Machine-learning estimates, not calculations

{"compound": "Ca (001)/NaF (001) interface", "method": "surrogate r2SCAN+rVV10", "remark": "this method failed a lab check: a work of adhesion's change between two substrates", "W_sep [J/m2]": 0.37}
{"compound": "Cd (0001)/Y5Si3 (10-10)", "method": "surrogate r2SCAN+rVV10", "W_sep [J/m2]": 1.94}
{"compound": "BaNb4O6 (001)/In (110)", "method": "surrogate r2SCAN+rVV10", "W_sep [J/m2]": 0.83}
{"compound": "Y2C (0001)/V (110)", "method": "surrogate r2SCAN+rVV10", "W_sep [J/m2]": 2.83}